Machine-learning estimates, not calculations

ML-r2SCAN gives C-vacancy-assisted migration of C-site Cr in 4H-SiC (triply positive) a migration barrier of 5.53 eV.
estimated HSE06 predicts that the O-Mo pair (Oᵢ–Mo_Hf) in m-HfO₂ (remark: shallow levels aren't counted) has a transition level below conduction band (-2/-3) of 0.94 eV.